These calculated values have been blurred a little, so none is exact

* ordered Hf₀.₅Zr₀.₅O₂ (No. 7), pair made of Hf-site Sc and Zr-site Y, an ordered alloy: approximate HSE (remark: the host may rearrange around Sc_Hf–Y_Zr(+1); the host may rearrange around Sc_Hf(+1)) binding energy (positive if they attract) (Sc_Hf(+1) + Y_Zr(0) → Sc_Hf–Y_Zr(+1)) 1.08 eV
* alpha-Al₂O₃ (No. 167), pair made of Al-site Hf and a vacant Al site: approximate HSE transition level above valence band (+2/+1) -0.03 eV
* wurtzite ZnO (No. 186), pair made of O-site F and Zn-site Ga: approximate HSE binding energy (positive if they attract) (F_O(+1) + Ga_Zn(+1) → F_O–Ga_Zn(+2)) -0.83 eV
* hexagonal GaN, pair made of Ga-site Ca and Ga-site Cd: approximate HSE binding energy (positive if they attract) (Ca_Ga(0) + Cd_Ga(0) → Ca_Ga–Cd_Ga(0)) 0.42 eV
* bixbyite In₂O₃, pair made of O-site C and In-site Ga: approximate HSE transition level above valence band (+3/+2) 1.91 eV
* InGaZnO4 (P2/m), N on O's site next to a vacancy of O, an ordered alloy: approximate HSE (remark: the host may rearrange around N_O–v_O(+7); N_O–v_O(+7) may not be converged; N_O(+5) may not be converged) binding energy (positive if they attract) (Fermi level at the valence band's top) -2.07 eV
* zircon-type ZrSiO₄, pair made of a vacant O site and an interstitial H atom: approximate HSE binding energy (positive if they attract) (v_O(+2) + H_i(+1) → v_O–H_i(+3)) -0.25 eV
* 4H-SiC (No. 186), pair made of Si-site Be and Si-site P: approximate HSE binding energy (positive if they attract) (Be_Si(-1) + P_Si(+1) → Be_Si–P_Si(0)) 0.59 eV